ML estimates for possibly hypothetical materials (not simulated directly):

crystal & space group & case & theory & remark & result \\
\hline
PdCd₃ & No. 194 & V_Cd× defect, at the Cd-rich extreme & ML-DFT (r2SCAN) & - & formation energy 0.71 eV \\
interface of In₀.₃₇₅Al₀.₆₂₅P₀.₉₃₇₅Sb₀.₀₆₂₅ with AlGaAs (Al content 62.5%), strained to In₀.₁₂₅Ga₀.₈₇₅P (110) & - & - & ML-HSE06 + SOC & this method failed a lab check & hole barrier from the first layer into the second -0.20 eV \\
LaInO₃(010) (orthorhombic perovskite type) with a Pd(001) overlayer & - & - & ML-r²SCAN+rVV10 & this method failed a lab check & work of separation 2.10 J/m² \\
amorphous Co59B27W14 & - & - & ML-DFT (r2SCAN) & a learned potential made the glass & formation energy 0.04 eV/atom \\
LaNiO₃ & No. 62 & (210) face & ML-DFT (r2SCAN) & - & work function 5.57 eV \\
LaMgAlMo2 & P1 & - & ML-DFT (r2SCAN) & - & shear modulus 38.2 GPa \\
orthorhombic CaSO₄(100)/rhombohedral RbPrSe₂(0001) junction & - & - & ML-r²SCAN+rVV10 with HSE06 band edges & 4f levels left out & valence offset (film less substrate) -6.46 eV \\
amorphous Se7Al7S86 & - & - & an ML model of a learned potential & - & density 2.13 g/cm³ \\
amorphous SiO₂/HfO₂ stack with an oxide layer whose cations are 50% lanthanum and 50% technetium & - & - & ML-DFT (r2SCAN) & a learned potential made the glass; this method failed a lab check; the HfO2 is largely crystalline & threshold shift -0.470 V \\
cubic LaPd₃(100)/tetragonal InGaAs₂(100) [zincblende (110)] Schottky contact & - & - & ML-r²SCAN+rVV10 with HSE06 band edges & this method failed a lab check & electron barrier 0.16 eV \\
K₂Ge₂Se₅ & No. 122 & - & ML-r²SCAN+rVV10 & without LO-TO splitting & highest zone-center phonon frequency 313 cm⁻¹ \\
KMgGa₃GeAs₄ & No. 160 & - & ML-r²SCAN+rVV10 & - & shear modulus 33.9 GPa \\
TiP–InAlP₂(110) interface & - & - & ML-DFT (r2SCAN) & - & interface energy 1.25 J/m² \\
Ag3Sn6As & P21/m & (11-1) surface & ML-DFT (r2SCAN) & - & work function 4.28 eV \\
trigonal ZrS₂(0001)/tetragonal ZnSiAs₂(110) junction & - & - & ML-r²SCAN+rVV10 with HSE06 band edges & - & valence offset (film less substrate) -1.15 eV \\
Pt₃Sn(111)/GaSe monolayer & - & - & ML-r²SCAN+rVV10 & - & unrelaxed work of separation 0.61 J/m² \\
Tl₂Sb₄S₇ & No. 14 & - & ML-r²SCAN+rVV10 & - & mean electron effective mass 0.71 electron masses \\
non-crystalline Ti–Mg–O (31.5 at.% Ti, 2.7 at.% Mg and 65.8 at.% O) & - & - & ML-r²SCAN with HSE06's shift & a learned potential made the glass; this method failed a lab check & estimated Tauc gap 4.02 eV \\
Cs2RbHfTi2F12 & R-3m & - & ML-hybrid DFT (HSE06) & - & estimated band gap 1.94 eV \\
GaBr₃ homobilayer & - & - & ML-r²SCAN+rVV10 & this method failed a lab check & work of separation 0.170 J/m² \\
Ga₁₅Fe₁₀C₁₈O₂₇ & No. 2 & - & ML-r²SCAN, quasi-harmonic to first order & - & mean linear thermal expansion at 300 K by r2SCAN 5.5 10⁻⁶/K \\
Sr₄GaBi & No. 15 & - & ML-DFT (r2SCAN) & - & shear modulus 12.1 GPa \\
orthorhombic Sr₃GeO(010)/orthorhombic SrCaSn(001) interface, fit 2 & - & - & ML-r²SCAN+rVV10 & this method failed a lab check & work of separation 1.26 J/m² \\
PuWB4 & Pbam & (010) surface & an ML model of the study of adsorption in HSE06 (starting from r²SCAN's structures) & - & adsorption energy of H2O by HSE06 -1.03 eV \\